Estimated by a model fitted to DFT

Crystal	Theory	Remark	Result
P63/mmc Zr(0001) on Pm-3m LaSn3(111)	ML-r²SCAN+rVV10	-	work of separation per unit area 2.58 J m⁻²
tetragonal Fe2B(211)/W(110) (Im-3m) stack	ML-r²SCAN+rVV10	-	work of separation per unit area 5.18 J m⁻²
P63/mmc Co(10-10) on P4/nmm LaCuOSe(102)	ML-r²SCAN+rVV10	this method failed a lab check: work of separation	work of separation per unit area 1.46 J m⁻²
orthorhombic VB(010)/orthorhombic Nb2C(201) stack	ML-r²SCAN+rVV10	-	work of separation per unit area 5.78 J m⁻²
Fm-3m PbS(110) on Pnnm In4Se3(010)	ML-r²SCAN+rVV10	-	work of separation per unit area 0.46 J m⁻²
hexagonal Pd2Si(10-10)/cubic VTc(110) stack	ML-r²SCAN+rVV10	-	work of separation per unit area 4.09 J m⁻²
cubic FeRh(110)/hexagonal Y5Si3(0001) stack	ML-r²SCAN+rVV10	-	work of separation per unit area 2.84 J m⁻²
Nb(110) in contact with B-type pentoxide-type Ta2O5(111)	ML-r²SCAN+rVV10	this method failed a lab check: a work of adhesion's change between two substrates	interface separation energy 2.14 J m⁻²
Co(0001) on KCl(001) (rock salt structure)	ML-r²SCAN+rVV10	this method failed a lab check: a work of adhesion's change between two substrates	interface separation energy 0.46 J m⁻²
hexagonal TiSe(10-10)/cubic Ca(111) stack	ML-r²SCAN+rVV10	-	work of separation per unit area 1.37 J m⁻²
hexagonal MoSe2(0001)/orthorhombic TlAgTe(101) stack	ML-r²SCAN+rVV10	-	work of separation per unit area 0.33 J m⁻²
cubic V(110)/rhombohedral NaNO3(10-11) stack	ML-r²SCAN+rVV10	this method failed a lab check: work of separation	work of separation per unit area 0.8 J m⁻²
hexagonal TiB2(0001)/hexagonal ScAl3C3(0001) stack	ML-r²SCAN+rVV10	this method failed a lab check: work of separation	work of separation per unit area 2.23 J m⁻²
trigonal SiO2(10-11)/tetragonal Ba2OTe(001) stack	ML-r²SCAN+rVV10	-	work of separation per unit area 1.26 J m⁻²
cubic TbMg(110)/tetragonal In2S3(001) stack	ML-r²SCAN+rVV10	this method failed a lab check: work of separation	work of separation per unit area 2.16 J m⁻²
tetragonal Ta2B(001)/cubic SrO(100) stack	ML-r²SCAN+rVV10	this method failed a lab check: work of separation	work of separation per unit area 1.24 J m⁻²
tetragonal NbRu(101)/monoclinic Ni5Ge3(100) stack	ML-r²SCAN+rVV10	-	work of separation per unit area 4.36 J m⁻²
Im-3m Nb(100) on Pnma BiCuS2(001)	ML-r²SCAN+rVV10	this method failed a lab check: work of separation	work of separation per unit area 3.79 J m⁻²
P63/mmc AuSn(10-11) on P3121 BiPO4(10-10)	ML-r²SCAN+rVV10	this method failed a lab check: work of separation	work of separation per unit area 0.64 J m⁻²
cubic TiRe(111)/orthorhombic ZnGeN2(010) stack	ML-r²SCAN+rVV10	this method failed a lab check: work of separation	work of separation per unit area 3.68 J m⁻²
tetragonal CoSn2(110)/hexagonal NbB2(0001) stack	ML-r²SCAN+rVV10	-	work of separation per unit area 3.71 J m⁻²
Pm-3m PrCd(100) on P63/mmc MoSe2(0001)	ML-r²SCAN+rVV10	this method failed a lab check: work of separation	work of separation per unit area 1.23 J m⁻²
F-43m ZnS(100) on F-43m AlP(100)	ML-r²SCAN+rVV10	-	work of separation per unit area 2.78 J m⁻²
tetragonal MnPt(001)/hexagonal WS2(0001) stack	ML-r²SCAN+rVV10	this method failed a lab check: work of separation	work of separation per unit area 1.12 J m⁻²